Estimated by a model fitted to DFT

According to ML-estimated r2SCAN+rVV10, Pm-3m FeRh(111) on Pnma PdGe(011) has a work of separation W_sep of 2.88 J m⁻².
At the ML-estimated r2SCAN+rVV10 level, cubic Li3Sb(111) on top of orthorhombic BaH2(001) shows a work of separation W_sep of 0.79 J m⁻².
At the ML-estimated r2SCAN+rVV10 level, rhombohedral Ni3C(10-14) on top of tetragonal In(001) shows a work of separation W_sep of 3.12 J m⁻².
At the ML-estimated r2SCAN+rVV10 level, tetragonal Sr2ZnN2(001) on top of orthorhombic Sr2Nb2O7(010) shows a work of separation W_sep of 1.12 J m⁻².